According to ML-r2SCAN+U, NiMg4Sb3O12 (No. 229) has an intraband plasma frequency of 1.98 eV.
According to ML-r2SCAN meta-GGA, Co2W5Ti3 (No. 123) has an intraband plasma frequency of 3.67 eV.
According to ML-r2SCAN meta-GGA, Ga5Cu3Y2 (No. 72) has an intraband plasma frequency of 4.75 eV.
At the ML-r2SCAN meta-GGA level, InCoSr2 (No. 194) shows an intraband plasma frequency of 2.07 eV.
According to ML-r2SCAN meta-GGA, Fe8TaZr3 (No. 160) has an intraband plasma frequency of 3.27 eV.
At the ML-r2SCAN meta-GGA level, In3Rh9Y3Ge2 (No. 189) shows an intraband plasma frequency of 2.96 eV.
According to ML-r2SCAN meta-GGA, PtRu2Sc3 (No. 164) has an intraband plasma frequency of 5.53 eV.
According to ML-r2SCAN meta-GGA, RhFe3CrTi4 (No. 123) has an intraband plasma frequency of 3.67 eV.
At the ML-r2SCAN meta-GGA level, HfTaCoRu (P4mm) shows an intraband plasma frequency of 3.68 eV.
According to ML-r2SCAN meta-GGA, V4S (No. 109) has an intraband plasma frequency of 2.35 eV.
According to ML-r2SCAN meta-GGA, YTiSi7Mo2Pd6 (No. 123) has an intraband plasma frequency of 2.75 eV.
At the ML-r2SCAN meta-GGA level, Ca3NiIn3 (R-3) shows a r2SCAN plasma frequency of 3.09 eV.
At the ML-r2SCAN, from the Fermi surface level, IrRh2 (No. 63) shows a directionally averaged Drude plasma energy of 8.07 eV.
According to ML-r2SCAN meta-GGA, Hf2Cu8Ge (C2/m) has an intraband plasma frequency of 3.54 eV.
According to ML-r2SCAN meta-GGA, Zn3Fe5 (No. 166) has an intraband plasma frequency of 5.87 eV.
At the ML-r2SCAN, from the Fermi surface level, ZrNiAl4 (Pmma) shows a directionally averaged Drude plasma energy of 3.18 eV.
At the ML-r2SCAN meta-GGA level, NaC3 (P-3m1) shows an intraband plasma frequency of 5.13 eV.
At the ML-r2SCAN meta-GGA level, LiZr5Nb6Ru12 (C2/m) shows an intraband plasma frequency of 3.34 eV.
At the ML-r2SCAN meta-GGA level, Bi2NdAu3 (No. 88) shows an intraband plasma frequency of 2.92 eV.
According to ML-r2SCAN meta-GGA, NiPd3S (R-3c) has an intraband plasma frequency of 2.90 eV.
At the ML-r2SCAN+rVV10 level, BaLa3Cu4 (P3m1) shows an intraband plasma frequency of 2.68 eV.
According to ML-r2SCAN meta-GGA, Ga3AlZr2Y2 (No. 25) has an intraband plasma frequency of 3.09 eV.
According to ML-r2SCAN+rVV10, HgGeSe (No. 67) has an intraband plasma frequency of 2.61 eV.
At the ML-r2SCAN meta-GGA level, Ca8Ir2Pd (Cm) shows an intraband plasma frequency of 2.27 eV.
At the ML-r2SCAN meta-GGA level, Ca2PtV3 (No. 71) shows an intraband plasma frequency of 2.43 eV.
According to ML-r2SCAN, from the Fermi surface, Si6Sn9Mo4W (No. 164) has a directionally averaged Drude plasma energy of 2.99 eV.
According to ML-r2SCAN meta-GGA, Al6MgSc5 (No. 71) has an intraband plasma frequency of 3.38 eV.
At the ML-r2SCAN meta-GGA level, TiMoSi4 (C2/m) shows an intraband plasma frequency of 4.64 eV.
At the ML-r2SCAN+U level, Cr2MnPO8 (No. 65) shows an intraband plasma frequency of 1.37 eV.
According to ML-r2SCAN meta-GGA, Au5Ni2La5 (No. 12) has an intraband plasma frequency of 2.92 eV.
According to ML-r2SCAN meta-GGA, GaRu2Sc (No. 225) has an intraband plasma frequency of 5.49 eV.
At the ML-r2SCAN meta-GGA level, InPd9Mo2 (No. 156) shows an intraband plasma frequency of 3.26 eV.